formula; symmetry; system; theory; remark; transition level above valence band (+1/0) [eV]
Cu₃S₂Se₂V; Cmm2, #35; selenium-site vacancy; ML-r2SCAN with HSE06 band edges; further charges may be stable; 0.77
RbBa3NbO6; R-3c; interstitial H; ML-HSE06; further charges may be stable; 3.58
CLu₂N₆Si₄; P2₁/c, #14; nitrogen-site vacancy; ML-HSE06; further charges may be stable; 3.32
LaNaSe₂; R3̄m, #166; selenium-site vacancy; ML-DD-RSH-CAM; further charges may be stable; 3.04
Cu2CdSiS4; Pmn21; Sn on Cd's site; ML-HSE06; further charges may be stable; 0.72
YN; Fm-3m; S on N's site; ML-r2SCAN with HSE06 band edges; further charges may be stable; 1.06
NiSr₂Te₃; C2/c, #15; native tellurium interstitial; ML-HSE06; further charges may be stable; 0.33
copper molybdate; P1̄, #2; molybdenum antisite on the copper site; ML-DD-RSH-CAM; further charges may be stable; 3.52